According to ML-r²SCAN, ordered As2Se1.5S1.5(001) in No. 8 has a valence band maximum below the vacuum level of 5.46 eV. According to ML-r²SCAN, As2TeO8(101) in No. 12 has a valence band maximum below the vacuum level of 8.37 eV. According to ML-r2SCAN+rVV10, Rb3W2Cl9(0001) in No. 194 has a valence band maximum below the vacuum level of 5.12 eV. At the ML-r²SCAN level, molybdenum(VI) oxide(110) in No. 122 shows a valence band maximum below the vacuum level of 8.43 eV.